These calculated values have been blurred a little, so none is exact.

For the Al0.625Ga0.375As/GaAs0.8125P0.1875 heterojunction, strained to GaAs (001), the approximate HSE06+SOC hole barrier from the first layer into the second is -0.3 eV.
The entry for substitutional Tl on Ge or Si sites at the Si/Si0.75Ge0.25(001) heterointerface (1.66·10¹⁴ at./cm²) (remark: the alloy is an ordered stand-in) records the approximate r2SCAN energy relative to the main interface site (in place of Si, in the sixth atomic layer of Si0.75Ge0.25) as about -0.09 eV.
Q: What is the approximate r2SCAN lowest energy found relative to the nearest pair (charge -1, 4.8 Å apart) for a vacancy–vacancy defect pair (Vac_Sc–Vac_O) in cubic scandium(III) oxide (Ia-3)? A: about 1.1 eV.
Using approximate HSE06, we find that the energy relative to the main interface site (in place of As, in the first atomic layer of GaAs) for the Al0.5Ga0.5As/GaAs(001) heterojunction with an interfacial Bi_As defect (1.56·10¹⁴ at./cm²) is 0.07 eV.
In the case of a Se–Au defect pair (Se_Si–Au_Si) in diamond cubic elemental silicon (Fd-3m), the transition level above valence band (+1/0) from approximate HSE06 is 0.24 eV.
The table lists the approximate r2SCAN+rVV10 with HSE06 band edges valence offset (film less substrate) for the CuInTe2(110)/trigonal SiO2(01-11) interface as 3.63 eV.
The hole barrier from the lower sheet into the upper obtained with approximate r2SCAN+rVV10 with HSE06 band edges for CdPSe3 on BiTeBr (remark: this method failed a lab check: barrier for holes) is about -0.8 eV.
For the Al0.5Ga0.5As/GaAs(001) heterojunction with an interfacial Te_As defect (1.56·10¹⁴ at./cm²), we find the approximate HSE06 energy relative to the main interface site (in place of As, in the third atomic layer of GaAs) to be about -0.04 eV.
According to approximate r2SCAN+rVV10 with HSE06 band edges, the electron barrier from the lower sheet into the upper for ZrS2 on WSeTe (remark: unreliable, as it has next to no gap) equals about -1.30 eV.
For a Pt3Ge2(100) contact to SrSiO3(11-1) (remark: this method failed a lab check: a barrier's change between two metals on one substrate), approximate r2SCAN+rVV10 with HSE06 band edges gives the electron barrier as about 2.4 eV.
Estimated segregation energy (from the interior of In0.5Ga0.5As) for Zn replacing Ga or In at the interface of In0.5Ga0.5As grown on InP(001) (0.72·10¹⁴ at./cm²) (approximate r2SCAN): 0.02 eV.
At the approximate r2SCAN level, the vacancy formation energy for migration of the Ge_Pt–Vac_Pt pair in fcc platinum (Fm-3m) is 0.06 eV.
Entry for a N–Be defect pair (N_O–Be_Ga) in monoclinic gallia (remark: Be_Ga–N_O(+6) has rearranged away from the named sites; the host may rearrange around Be_Ga–N_O(+6); Be_Ga–N_O(+6) may not be converged; Be_Ga–N_O(+4) has rearranged away from the named sites; Be_Ga–N_O(+4) may not be converged; the host may rearrange around Be_Ga–N_O(+4)): approximate HSE06 transition level above valence band (+6/+4) = 0.97 eV.
The approximate HSE06 data give the migration barrier (within the (0 0 1) plane) for migration of the Ga_La–Vac_La pair in hexagonal lanthanum(III) oxide (P-3m1, charge state -3) as 1.51 eV.
Here the transition level below conduction band (+1/0) for a Si–Si defect pair (Si_B–Si_B) in c-boron nitride is given by approximate HSE06 as 2.0 eV.
Density functional theory with approximate r2SCAN puts the vacancy formation energy for migration of the Re_Ru–Vac_Ru pair in hcp ruthenium metal (P63/mmc) at about 3.08 eV.
Note that the approximate r2SCAN segregation energy at the deepest site for titanium in tantalum at 900 K is about -0.44 eV.
Within the approximate HSE06 approximation, the segregation energy (from the interior of Ge) for Sn in place of Ge or Si at the interface of Ge on Si0.25Ge0.75(001) (1.59×10¹⁴ per cm²) (remark: the alloy is an ordered stand-in) takes the value about 0.0 eV.
